the Ca₀.₅Pb₀.₅Zr₀.₇₅Sn₀.₂₅O₃/LaSc₀.₇₅Ga₀.₂₅O₃ heterojunction, strained to PbHf₀.₂₅Sn₀.₇₅O₃ (001) was studied in an ML model of a dielectric-dependent hybrid + SOC (remark: this method failed a lab check), where its electron barrier from the first layer into the second equals 0.88 eV.